| Compound | Functional | Remark | Work of separation [J/m²] |
|---|---|---|---|
| bilayer of InGeTe | ML-r2SCAN+rVV10 | this method failed a lab check | 0.253 |